At the ML-r2SCAN meta-GGA level, Sn$_2$Mo$_2$P$_2$O$_7$ (Imm2) (remark: without LO-TO splitting) shows a highest zone-center phonon of 1053 cm-1.
According to an ML model of the study of adsorption in HSE06 (starting from r2SCAN's structures), the (01-12) facet of Hf$_4$MgSi (R3) has an adsorption energy of CO by HSE06 of -3.3 eV.
According to ML-r2SCAN+rVV10, non-crystalline zirconium silicon hafnium oxide (Si/(Zr+Si+Hf) = 0.13, Hf/(Zr+Si+Hf) = 0.12) (remark: a learned potential made the glass) has a formation energy of -3.6 eV/atom.
According to ML-r2SCAN meta-GGA, Cr$_2$Pd$_4$Cu$_3$ (C2/m) has a plasma frequency of 2.8 eV.
At the ML-r2SCAN meta-GGA level, Bi$_2$AlSe$_4$Br (C2/m) shows an electronic permittivity by r2SCAN of 10.
According to ML-RPBE, the (010) facet of SrYGa$_3$ (Cmcm) has an adsorption energy of N by RPBE of -0.3 eV.
According to ML-r2SCAN meta-GGA, an isolated Ti solute atom in Ag (Fm-3m) has a heat of solution from its element of 0.6 eV.
At the ML-r2SCAN+rVV10 with HSE06 band edges level, the Sn(101)/Zn$_2$SnO$_4$(010) [spinel (110)] contact (remark: this method failed a lab check) shows an electron barrier of 0.2 eV.
According to ML-r2SCAN meta-GGA, Al$_2$O$_3$ with a CdCo metal gate (remark: a learned potential made the glass) has a unrelaxed work of separation of 0.5 J/m².
At the ML-HSE06 hybrid DFT level, Al$_2$Si$_5$C$_5$Sb$_2$ (R3m) shows an estimated band gap of 0.4 eV.
According to ML-HSE06 hybrid DFT, the (110) surface of MgZrRhTl (F-43m) (from the bulk band edges) has an ionization potential of 4.2 eV.
At the ML-r2SCAN+rVV10 with HSE06 band edges level, an O substitutional on Cl in RbCdCl$_3$ (Pnma) (remark: further charges may be stable) shows a transition level above valence band (+1/0) of 1.4 eV.
According to ML-r2SCAN meta-GGA, Zr$_6$MoSi$_2$ (P-62m) has a plasma frequency of 2.5 eV.
According to ML-RPBE, the (0001) surface of Ba3Au2Zn2As4 (P-3m1) has an adsorption energy of C by RPBE of 4.4 eV.
According to ML-r2SCAN+U, Cs4Mn2PdF12 (I41/amd) has a formation energy of -2.8 eV/atom.
According to ML-r2SCAN meta-GGA, the (010) surface of CaHg2O3 (P21/c) has an ionization potential of 5.7 eV.